compound & symmetry & case & functional & remark & result \\
\hline
AlAuZnTi & F-43m & - & ML-r²SCAN & - & estimated energy gap 0.00 eV \\
Bi4Sb2Se3 & P-3m1 & neutral missing selenium atom, Se-rich conditions & ML-r2SCAN+rVV10 & - & ΔEf 1.68 eV \\
Si(100) contacted by ScSb, with S segregation & - & - & ML-r2SCAN with HSE06 band edges & this method failed a lab check & Ec − EF at the interface 0.25 eV \\
GaP2 & P21/c & - & ML-r²SCAN & - & effective mass of a hole (m*h) 0.46 m0 \\
AlCu5O4 & P4/mmm & (112)-oriented surface & ML-r²SCAN & - & electron work function 5.10 eV \\
Cd(10-10) contact to monolayer h-BN & - & - & ML-r2SCAN+rVV10 & - & work of separation without relaxation 0.31 J/m2 \\
Na2CO3 & P21/m & - & ML-r²SCAN & - & electron effective mass 0.63 m0 \\
Ag4CrSc3S8 & P-1 & - & ML-r²SCAN & - & isotropic average of the lattice thermal conductivity tensor at 300 K without isotopic disorder (phonon Boltzmann equation, r2SCAN meta-GGA) 0.88 W m-1 K-1 \\
LaSc0.5Lu0.5O3/LaScO3 on KTaO3(001) & - & - & an ML model of a dielectric-dependent hybrid + spin-orbit coupling & this method failed a lab check & conduction band step from LaSc0.5Lu0.5O3 to LaScO3 -0.41 eV \\
KNbO3/Sr0.5Ca0.5Zr0.5Hf0.5O3 interface (substrate: LaScO3(001)) & - & - & an ML model of a dielectric-dependent hybrid + spin-orbit coupling & this method failed a lab check & valence band step from Sr0.5Ca0.5Zr0.5Hf0.5O3 to KNbO3 0.66 eV \\
amorphous As62Ti19Zr16Nb3 oxide & - & - & ML-r2SCAN+rVV10 & a learned potential made the glass & dens. 4.14 g/cm3 \\
NbTeOF7 & Cm & - & ML-r2SCAN+rVV10 & - & electron effective mass 7.9 m0 \\